Surrogate-model predictions

film of Ba3P4(110) on cubic cadmium sulfide (110)
functional: ML-r2SCAN+rVV10
work of separation: 0.68 J/m²

film of TmIn3(110) on Pt2Ge(10-11)
functional: ML-r2SCAN+rVV10
work of separation: 3.17 J/m²

film of manganese phosphorus trisulfide (001) on lead tetrafluoride (001)
functional: ML-r2SCAN+rVV10
work of separation: 0.37 J/m²

film of orthorhombic calcium stannate (100) on rubidium sulfide (110)
functional: ML-r2SCAN+rVV10
work of separation: 0.97 J/m²

film of ruthenium aluminide (100) on VNi3(001)
functional: ML-r2SCAN+rVV10
work of separation: 5.81 J/m²

Cd(0001) on B-ended ScB2(0001) (aluminium diboride structure)
functional: ML-r2SCAN+rVV10
remark: this method has passed no lab check, and failed one on pairs that react
work of separation: 2.15 J/m²

film of Ta6S(100) on trigonal silica(10-10)
functional: ML-r2SCAN+rVV10
remark: this method failed a lab check: work of separation
work of separation: 3.03 J/m²

film of barium molybdate (001) on strontium hafnate (001)
functional: ML-r2SCAN+rVV10
work of separation: 1.11 J/m²